Crystal & Symmetry & System & Method & Remark & Result \\
\hline
Sc$_3$SiC & P4/mbm & - & ML-DFT (r2SCAN) & - & phonon-limited resistivity at 300 K 45.2 μΩ cm \\
SiB$_2$S & I$\bar{4}$2d & - & ML-DFT (r2SCAN) & - & static dielectric constant 10.3 \\
MgNb7O9 & P4/mmm & - & ML-DFT (r2SCAN) & - & shear modulus 135 GPa \\
Ge(110) on top of PtSe$_2$(0001) & - & - & ML-r2SCAN+rVV10 & this method failed a lab check & work of separation 0.59 J/m² \\
BaBr$_2$(100)/RaF$_2$(111) & - & - & ML-r2SCAN+rVV10 with HSE06 band edges & - & valence offset (film less substrate) 2.07 eV \\
SrNiPt3Si & P6/mmm & - & ML-DFT (r2SCAN) & - & plasma frequency 3.77 eV \\
Cs$_6$OCl$_4$ & R$\bar{3}$c & - & ML-hybrid DFT (HSE06) & - & electronic permittivity 2.59 \\
BaLa$_2$Te$_4$ & Cmcm & - & ML-r2SCAN+rVV10 & - & formation energy -1.91 eV per atom \\
Au$_3$VSi$_4$ & P$\bar{4}$3m & (1 1 0) facet, from the bulk band edges & ML-r2SCAN+rVV10 & - & ionization energy 4.90 eV \\
Y$_2$HfCu$_4$Ge$_4$ & Immm & (1 1 0) facet & ML-DFT (r2SCAN) & - & surface energy 1.41 J/m² \\
Fe2Be3B & R-3m & - & ML-DFT (r2SCAN) & - & estimated band gap 0.00 eV \\
Mo$_{0.8}$W$_{0.14}$Ga$_{0.06}$ glass & - & - & ML-DFT (r2SCAN) & a learned potential made the glass; the modulus is about 15% above a fully relaxed glass's & Young's modulus 175 GPa \\